Estimated by a model fitted to DFT

A nearest-neighbor Re_Hf–Sc_Hf pair in baddeleyite-type HfO2 was studied in ML-HSE06 (remark: shallow levels aren't counted), where its acceptor level (0/1-) above E_v equals 3.95 eV.
Sb on Al's site next to interstitial N in wurtzite AlN (P63mc) was studied in surrogate HSE06 (remark: shallow levels aren't counted), where its triple donor level (3+/2+) above E_v equals 0.55 eV.
Li on Al's site next to Na on Al's site in θ-Al2O3 (C2/m) was studied in ML-predicted HSE06 (remark: shallow levels aren't counted), where its triple acceptor level (2-/3-) above E_v equals 2.5 eV.
Within ML-predicted HSE06, a nearest-neighbor H_Si–N_C pair in 4H-SiC (P63mc, no. 186) (remark: shallow levels aren't counted) is found to have an acceptor level (0/1-) above E_v of 1.15 eV.